ML-r²SCAN+rVV10 with HSE06 band edges predicts that Os(0001) deposited on Al-terminated LiAlO₂(101) has a φ_Bn of 3.4 eV. ML-r2SCAN gives monoclinic SbO₂F(1 0 1̄) surface [C2/c, #15] an ionization potential of 8.7 eV. ML-HSE06 gives monoclinic Sr₈SiGeO₁₂ [C2/m, #12] a high-frequency relative permittivity of 3.2. ML-r²SCAN+rVV10 with HSE06 band edges predicts that Pnma Bi2S3(100) on Fdd2 Ag2O3(110) has a ΔE_v (Bi₂S₃ relative to Ag₂O₃) of 0.7 eV. ML-r2SCAN predicts that tetragonal Ca₃ScGa₄ [P4/mmm, #123] has a plasma energy ħω_p of 5.0 eV. an ML model of a learned potential predicts that amorphous Ge44Sb7S49 has a ρ_mass of 3.7 g/cc. ML-r2SCAN predicts that NiSi2 on AlP(110) has a specific interfacial energy of 1.0 J m⁻². ML-r2SCAN gives monoclinic Li₃Ca₂NbO₆ [C2/m, #12] an effective mass of electrons of 1.7 m0.